# Values estimated by a neural network for real and hypothetical materials (not calculations)

Calculations on a (010)-oriented triclinic C4Na12CaO10 surface (#2) (from the bulk band edges) with ML-r²SCAN+rVV10 yield an ionization potential of 2.71 eV.